Output of a DFT surrogate (not calculations).

Q: What does ML-hybrid DFT (HSE06) give for interstitial Pa in rhombohedral KPaAs$_2$ (R$\bar{3}$m) (remark: further charges may be stable)?
A: The transition level above valence band (+1/0) is 1.47 eV.

Q: What does ML-hybrid DFT (HSE06) give for a P antisite on the In site in orthorhombic In$_8$Sb$_7$P (I2$_1$2$_1$2$_1$) (remark: further charges may be stable)?
A: The transition level above valence band (+1/0) is 0.39 eV.

Q: What does ML-r²SCAN with HSE06 band edges give for O replacing As in monoclinic Li$_8$As$_2$Se (Cc) (remark: further charges may be stable)?
A: The transition level above valence band (+1/0) is 1.66 eV.

Q: What does ML-r²SCAN+rVV10 with HSE06 band edges give for Gd on Sn's site in SnGe7Te8 (R3m) (remark: further charges may be stable; 4f levels left out)?
A: The transition level above valence band (+1/0) is 0.57 eV.

Q: What does ML-DD-RSH-CAM give for interstitial Rb in orthorhombic Rb$_3$SmGd$_2$Te$_4$O$_2$ (P2$_1$2$_1$2$_1$) (remark: further charges may be stable; 4f levels left out)?
A: The transition level above valence band (+1/0) is 2.80 eV.

Task: estimate the ML-hybrid DFT (HSE06) result for a H interstitial in tetragonal NaCuBeSnS$_4$ (I$\bar{4}$) (remark: further charges may be stable).
Answer: transition level above valence band (+1/0) 1.38 eV

Task: estimate the ML-r²SCAN+rVV10 with HSE06 band edges result for Br replacing Se in cubic PbSe (Fm$\bar{3}$m) (remark: further charges may be stable).
Answer: transition level above valence band (+1/0) 0.74 eV

Q: What does ML-DD-RSH-CAM give for Ho on Sr's site in BaSr(InO3)F (P-6) (remark: further charges may be stable; 4f levels left out)?
A: The transition level above valence band (+1/0) is 5.26 eV.

Q: What does ML-DD-RSH-CAM give for a H interstitial in orthorhombic K$_3$NbSe$_4$ (Pnma) (remark: further charges may be stable)?
A: The transition level above valence band (+1/0) is 1.97 eV.

Q: What does ML-hybrid DFT (HSE06) give for Ge on Zn's site in ZnGeAs2 (I-42d) (remark: further charges may be stable)?
A: The transition level above valence band (+1/0) is 1.00 eV.

Q: What does ML-r²SCAN+rVV10 with HSE06 band edges give for Ni on Zr's site in Ti3ZrS8 (R-3m) (remark: further charges may be stable)?
A: The transition level above valence band (+1/0) is 0.18 eV.

Q: What does ML-hybrid DFT (HSE06) give for Hf on V's site in Sr2VN3 (C2/c) (remark: further charges may be stable)?
A: The transition level above valence band (+1/0) is 0.23 eV.

Task: estimate the ML-hybrid DFT (HSE06) result for interstitial O in tetragonal Sr$_3$Ca(O$_2$)$_4$ (I4/mcm) (remark: further charges may be stable).
Answer: transition level above valence band (+1/0) 0.53 eV

Task: estimate the ML-r²SCAN with HSE06 band edges result for Si replacing Ga in orthorhombic Ga$_2$GeO$_5$ (Cmcm) (remark: further charges may be stable).
Answer: transition level above valence band (+1/0) 4.59 eV

Q: What does ML-r²SCAN with HSE06 band edges give for Cl replacing O in monoclinic ZnP$_2$O$_6$ (C2/c) (remark: further charges may be stable)?
A: The transition level above valence band (+1/0) is 4.97 eV.

Task: estimate the ML-hybrid DFT (HSE06) result for interstitial S in AgGaS2 (Pna21) (remark: further charges may be stable).
Answer: transition level above valence band (+1/0) 0.49 eV